Output of a DFT surrogate for real and hypothetical materials (not calculations).

Calculations on Ba₂FeCrO₅ in Pca2₁, orthorhombic with ML-r²SCAN+U yield a bulk modulus of 93 GPa.
Calculations on LaFe₂TaO₈ in I-4m2, tetragonal with ML-r²SCAN+U yield a hole mass of 1.9 m_e.
With ML-r²SCAN+rVV10, we obtain for HfSe₂ monolayer supported on TaN(110) a unrelaxed work of separation of 1.6 J/m².
Calculations on TiZn₂Cr in F-43m, cubic with ML-r2SCAN yield a plasma frequency of 3.3 eV.
With an ML model of the study of a defect (r²SCAN, against HSE06's band edges), we obtain for interstitial Pt in ordered In₀.₇₅Ga₁.₂₅O₃ in Ia-3d, cubic (remark: further charges may be stable) a defect's formation energy in mid-gap, under the growth that favours it of 2.8 eV.
Calculations on RbNa₂Cu₃As₂ in R-3m, rhombohedral with ML-r2SCAN yield a hole mass of 0.5 m_e.
With ML-r2SCAN, we obtain for a (100) slab of Fe₅CoGa₂ in P4/mmm, tetragonal a surface energy of 2.0 J/m2.
Calculations on glassy Ge₂₇As₃₄Te₃₉ with ML-r²SCAN+rVV10 (remark: a learned potential made the glass) yield a formation energy of 0.1 eV/atom.
With ML-r²SCAN+rVV10, we obtain for glassy B₁₅C₄₈H₃₇ (at.%, density 2.076 g/cm³) (remark: a learned potential made the glass) a formation energy of 0.2 eV/atom.
With ML-r²SCAN with HSE06's shift, we obtain for glassy W₀.₈La₀.₂O₁.₀₈N₁.₀₈ (remark: a learned potential made the glass; this method failed a lab check) a predicted Tauc gap of 3.1 eV.
With ML-r²SCAN+U, we obtain for Sr2Fe2GeO7 in P21 a bulk modulus of 82 GPa.
Calculations on Sc₄SiS₈ in F-43m, cubic with ML-r2SCAN (remark: without LO-TO splitting) yield a highest zone-center phonon frequency of 439 cm-1.
Calculations on Mg on In's site in In2Te3 in I41md with ML-r²SCAN+rVV10 with HSE06 band edges (remark: further charges may be stable) yield a transition level above valence band (0/-1) of 0.3 eV.
With ML-HSE06 with spin–orbit coupling, we obtain for Hg₀.₁₈₇₅Cd₀.₈₁₂₅S₀.₀₆₂₅Te₀.₉₃₇₅/Hg₀.₆₂₅Zn₀.₃₁₂₅Cd₀.₀₆₂₅Te, strained to Hg₀.₁₈₇₅Mg₀.₈₁₂₅Te (001) (remark: this method failed a lab check) a hole barrier from the first layer into the second of -0.2 eV.
Calculations on Zr₆PtAs₂ in P-62m, hexagonal with ML-r2SCAN yield a bulk modulus of 136 GPa.
With ML-r²SCAN+rVV10, we obtain for glassy Sb₅₄Te₈S₃₈ (remark: a learned potential made the glass) a density of 4.9 g/cm³.
With an ML model of a learned potential, we obtain for amorphous Al55As45 oxide a density of 3.3 g/cm³.
With ML-r2SCAN, we obtain for VW₅S₈ in C2/m, monoclinic a predicted band gap of 0.0 eV.
With ML-r2SCAN, we obtain for a (001) slab of Li₂Zr₃O₇ in P2₁/m, monoclinic an ionization energy of 6.5 eV.
With ML-r2SCAN, we obtain for the IrRu/Al₂O₃ interface, with 2 O/nm² at the interface (remark: a learned potential made the glass) a unrelaxed work of separation of 1.6 J/m².
With ML-DD-RSH-CAM, we obtain for Ga vacancy in Ba2InGaO5 in Imma (remark: further charges may be stable) a transition level above valence band (0/-1) of 1.8 eV.
Calculations on a Rb-site vacancy in SiRb₂As₂ in Pcca, orthorhombic with ML-r²SCAN with HSE06 band edges (remark: further charges may be stable) yield a transition level above valence band (0/-1) of 0.3 eV.
With ML-PBE0, we obtain for Ac2Hf2TaNbO12 in P2 a static dielectric constant of 21.
Calculations on CrSi₁₉N₁₈ in P1, triclinic with ML-r2SCAN yield an electronic permittivity by r2SCAN of 5.5.
With ML-r²SCAN on a learned potential's paths, we obtain for Bi vacancy diffusion in LaBiO₃ in R3c, rhombohedral (ion charge: 2, path: the easiest) a migration barrier of 1.7 eV.
Calculations on the a-SiO₂/a-HfO₂ interface with Ge–Ga oxide interlayer (cation ratio 50:50) with ML-r2SCAN (remark: a learned potential made the glass; this method failed a lab check; the HfO2 is largely crystalline) yield a threshold shift of 0.06 V.
Calculations on Pd2PO6 in P21/c with ML-r2SCAN yield a formation energy of -1.1 eV/atom.
Calculations on Sr₃CoRuO₆ in C2/c, monoclinic with ML-r²SCAN+U yield a predicted band gap of 0.7 eV.
With ML-r²SCAN and HSE06, we obtain for CsHf2ZrCr5Se14 in R3m an electronic permittivity of 7.7.
With ML-HSE06, we obtain for Mg2W3O11 in P-1 an electronic permittivity of 3.8.
Calculations on NiAs2O4 in P42/mbc with ML-r2SCAN yield an electronic permittivity by r2SCAN of 4.3.
Calculations on NaCeSeS in R3m, rhombohedral with ML-HSE06 yield a predicted band gap of 2.9 eV.